CaNa2P4O12 (P4/nbm, no. 125); ML-r²SCAN; highest longitudinal phonon frequency at gamma: 1301 cm-1
Ta3AsMoSe10 (R3m); ML-r2SCAN+rVV10; elastic constant (C13): 11 GPa
Mn15O16 (Cmmm, no. 65), neutral oxygen vacancy, in the oxygen-rich limit; ML-r2SCAN+U; change of net moment: 0.00 μB
Ni2Sb3N (Pm); ML-r²SCAN; mean interband ε2 from 800 to 2500 nm: 30.1
Y3Ti6B7 (P-31m); ML-GGA-PBEsol; density: 4.73 g/cm³
NiSi(111) (MnP type)/Ir(111) interface; ML-r2SCAN+rVV10 (remark: this method failed a lab check); work of adhesion (at most twice the metal's surface energy): 4.20 J/m²
OAu4Tl2Al (R-3m); ML-r²SCAN; absorption of a small sphere in water (700 to 1350 nm): 3.99 μm²/μm³
Sb2Se3(101) with a SnO2(100) overlayer; ML-r2SCAN+rVV10 with HSE06 band edges; conduction offset (film less substrate): -1.08 eV
MnVSiAu (Immm); ML-r²SCAN; formation energy with spin-orbit coupling: -0.29 eV/atom
BaAlTaO5 (C2/c), neutral O vacancy, O-rich; ML-r²SCAN; change of net moment: 0.00 μB
Ga3Hf (Pm-3m, no. 221); ML-r²SCAN; interband ε2 (0.75 eV): 49.5
Sn2CdBeP4 (I-4, no. 82); ML-r2SCAN shifted to the HSE06 gap; refractive index at long wavelengths: 3.15